Neural-network predictions (not calculations):

## Ba0.5Sr0.5HfO3/PbTiO3 heterostructure, coherently strained to (001)-oriented CaTiO3
an ML model of a dielectric-dependent hybrid+SOC results
remark: this method failed a lab check
electron barrier from Ba0.5Sr0.5HfO3 into PbTiO3: -2.01 eV

## SrHfO3/BaZr0.5Sn0.5O3 heterostructure, coherently strained to (001)-oriented PrScO3
an ML model of a dielectric-dependent hybrid+SOC results
remark: this method failed a lab check
electron barrier from SrHfO3 into BaZr0.5Sn0.5O3: 0.27 eV

## PbSnO3/Ba0.5Sr0.5ZrO3 heterostructure, coherently strained to (001)-oriented LaAl0.5In0.5O3
an ML model of a dielectric-dependent hybrid+SOC results
remark: this method failed a lab check
electron barrier from PbSnO3 into Ba0.5Sr0.5ZrO3: 1.56 eV

## NaTa0.25Sb0.75O3/AgNbO3 on Ba0.5Pb0.5TiO3(001)
an ML model of a dielectric-dependent hybrid+SOC results
remark: this method failed a lab check
electron barrier from NaTa0.25Sb0.75O3 into AgNbO3: -0.35 eV

## Sr0.5Pb0.5Sn0.75Ti0.25O3/SrSnO3 heterostructure, coherently strained to (001)-oriented BiInO3
an ML model of a dielectric-dependent hybrid+SOC results
remark: this method failed a lab check
electron barrier from Sr0.5Pb0.5Sn0.75Ti0.25O3 into SrSnO3: -0.99 eV

## La0.5Y0.5ScO3/BaTiO3 heterostructure, coherently strained to (001)-oriented Y0.5Bi0.5ScO3
an ML model of a dielectric-dependent hybrid+SOC results
remark: this method failed a lab check
electron barrier from La0.5Y0.5ScO3 into BaTiO3: -2.86 eV

## SrHf0.25Sn0.75O3/BiYO3 heterostructure, coherently strained to (001)-oriented LaSc0.25In0.75O3
an ML model of a dielectric-dependent hybrid+SOC results
remark: this method failed a lab check
electron barrier from SrHf0.25Sn0.75O3 into BiYO3: 0.21 eV

## β-(In0.125Ga0.875)2O3/β-AlGaO3 heterostructure, coherently strained to (001)-oriented β-In2O3
an ML model of a dielectric-dependent hybrid+SOC results
remark: this method failed a lab check
electron barrier from β-In0.25Ga1.75O3 into β-AlGaO3: 0.82 eV